README: all listed values are machine-learned estimates of what the stated method would give and should not be cited as calculations or measurements. Some random noise has been added.

Q: What is the ML-estimated DFT-HSE06 total association energy (energy released when the vacancy and all dopants come together, all species neutral) for the vacancy-centred Al2V cluster in Si-I? A: 2.51 eV.
In the ML-estimated r²SCAN+rVV10 description of copper(111)/zirconia(-111) (baddeleyite structure) with boron at a dose of 1.1e15 cm^-2 between film and substrate (remark: this method failed a lab check: a work of adhesion's change between two substrates), the relaxed work of separation is 1.34 J/m^2.
System: interstitial Ag next to interstitial Ni in rutile TiO2 (P42/mnm); functional: ML-estimated DFT-HSE06; binding energy (positive if they attract) (between neutral defects): 0.3 eV.
What does ML-estimated DFT-r2SCAN give for the dopant segregation energy (positive if the dopant prefers the semiconductor interior to every interface site) of the zinc-on-Si substitution at the interface that silicon(001) forms with YPb2 (remark: an idealized interface)? -1.8 eV.
ML-estimated DFT-HSE06 | one manganese atom adsorbed on the sheet with ruthenium at a site normally held by W as its nearest neighbour in 1L-WS2 | association energy (energy released on pairing, with all species neutral) | 2.8 eV
ML-estimated DFT-r2SCAN predicts the minimum segregation energy (interface minus semiconductor interior, at the most favourable site) for the V3Ge (relaxed from COD 1538974)/silicon(111) heterointerface hosting substitutional tellurium on the Si site (remark: an idealized interface) to be -1.2 eV.
For a system consisting of the dopant-decorated vacancy AsIn3V in Ge, the ML-estimated DFT-HSE06 total binding energy (neutral cluster relative to all its separate neutral parts, positive if bound) is about 4.3 eV.
The ML-estimated r²SCAN+rVV10 number for the relaxed work of separation of chromium(110) deposited over an amount of chlorine equivalent to 0.80 ML on niobium monoboride (111) (CrB structure) (remark: this method has passed no lab check, and failed one on pairs that react) is 2.0 J/m^2.
We consider Si on O's site next to interstitial Sc in cubic Y2O3 (Ia-3), for which the ML-estimated DFT-HSE06 E_bind for neutral defects (isolated defects minus complex) is about 2.92 eV.
In ML-estimated DFT-r2SCAN, the dopant segregation energy (best interface site relative to the semiconductor interior, negative if the interface is preferred) associated with the NbPt2/SiGe(110) heterointerface hosting substitutional phosphorus on the Si site (remark: an idealized interface) is -0.99 eV.
Checked the ML-estimated r²SCAN+rVV10 relaxed adhesion energy (work per area to split the interface, minimized over which surface keeps the impurity) for the copper(111)/SrO-ended strontium titanate (001) (cubic perovskite structure) junction incorporating chlorine at 2.6 atoms per nm² (remark: this method failed a lab check: a work of adhesion's change between two substrates) and got 0.7 J/m^2.
The sequential binding energy (energy with which the preformed neutral cluster holds one further neutral interstitial) that ML-estimated DFT-HSE06 assigns to the defect in Si made by adding the iron interstitial to the vacancy-dopant cluster Al2V is 2.8 eV.
The ML-estimated DFT-r2SCAN value of the interfacial dopant segregation energy for a single chlorine interstitial where tantalum hemicarbide meets germanium(111) (remark: an idealized interface) is -1.8 eV.
